Estimates, from a fitted model

Columns: ML-estimated band gap [eV]; ML-estimated static dielectric constant
Cu2CdSnTeSe3: 0.90 13.6
Nb0.12Sb1.88O3: 2.90 21.8
Al1.2Ga0.8ZnO4: 5.69 9.2
In3Bi(PbO4)3: 2.34 28.9
Cu3Cd2Al3S8: 2.67 8.5
Gd0.05KO8Se3Y0.95: 4.48 9.8
Na2Pt0.75Pd0.25Se2: 1.25 12.0
S0.96Te0.04: 2.45 6.8
Al0.9In0.1Se: 2.36 9.7
Lu3FeGaS7: 1.52 14.1
LiCd2GaS4: 3.16 8.3
Cs3Cd2F7 (I4/mmm): 6.36 10.1
Li2Cd(GeSe3)2: 2.31 9.7
KAlTiSe3: 1.36 9.8
Eu0.98Ba0.02Cu2GeSe4: 1.87 12.3
Na2Cd2S3 (C2/c): 2.68 10.6
Ba3Bi1.06N0.9215B0.0485O0.05: 0.80 30.7
Y3Cu3BS8: 2.23 13.3
Sr3Mn2Ge3O12: 2.27 9.8
K9Ge3SbSe4S9: 2.55 8.6
Sm1.62Eu0.38O3 (C2/m): 3.83 20.3
Na2PdBr4O12: 2.35 6.6
Ba2YIn0.98Ga0.02Te5 (Cmc2_1): 1.33 15.4
Sr1.99Ca0.01NiWO6: 3.18 17.0
Cd0.89Ca0.11S: 2.58 9.0
CrAlS3 (P6_1): 1.60 10.5
ScZn2BiO5: 2.93 23.8
NaV2B3S10: 1.55 8.3
InMg2SmTe5: 1.26 16.8
As2BaSe8Sn: 1.50 14.2
RuGeSe: 0.84 29.5
Na0.42K0.58Ag2PSe4 (I-42m): 2.18 10.5